* amorphous Si<sub>0.52</sub>Y<sub>0.42</sub>Ta<sub>0.06</sub>O<sub>x</sub>: an ML model of a learned potential mass density ρ<sub>m</sub> 3.9 g/cm³
* Al<sub>0.0625</sub>Ga<sub>0.9375</sub>As<sub>0.5625</sub>Sb<sub>0.4375</sub>/In<sub>0.625</sub>Ga<sub>0.375</sub>As<sub>0.9375</sub>Sb<sub>0.0625</sub>, pseudomorphic on GaAs(001): ML-HSE06 with spin–orbit coupling (remark: this method failed a lab check) electron barrier from Al<sub>0.0625</sub>Ga<sub>0.9375</sub>As<sub>0.5625</sub>Sb<sub>0.4375</sub> into In<sub>0.625</sub>Ga<sub>0.375</sub>As<sub>0.9375</sub>Sb<sub>0.0625</sub> -0.7 eV
* face-centered cubic Pt(111)/CoGeO<sub>3</sub>(100) [Pm-3m] interface: ML-r2SCAN+rVV10 with HSE06 band edges (remark: this method failed a lab check) electron barrier height 1.3 eV
* AuGaS<sub>2</sub> (space group P3m1): ML-r2SCAN+rVV10 elastic shear modulus 22 GPa
* amorphous B–C (4 at.% B and 96 at.% C, 2.369 g/cc): ML-r2SCAN+rVV10 (remark: a learned potential made the glass) formation energy relative to the pure elements 0.6 eV per atom
* AgGaTeS (space group Cc), cobalt substituting for gallium: an ML model of the study of a defect (r2SCAN+rVV10, against HSE06's band edges) (remark: further charges may be stable) mid-gap defect formation energy in the most favourable chemical-potential limit 0.5 eV
* AuTa (space group Pmma), (001) surface plane: ML-r2SCAN E<sub>surf</sub> 1.2 J/m2
* interface between Mg<sub>2</sub>Y<sub>2</sub>O<sub>5</sub> and Si: ML-r2SCAN with hybrid band edges (remark: a learned potential made the glass; this method failed a lab check) electron injection barrier 1.6 eV